Compound, Functional, Remark, Hole barrier from the first layer into the second [eV]
K0.5Na0.5Ta0.5Sb0.5O3/SrSn0.75Ti0.25O3 on SrTiO3(001), an ML model of a dielectric-dependent hybrid + SOC, this method failed a lab check, -0.3
β-Al1.25In0.5Ga0.25O3/β-Ga1.5Al0.5O3 grown on β-In0.25Ga1.75O3(−201), an ML model of a dielectric-dependent hybrid + SOC, this method failed a lab check, 0.0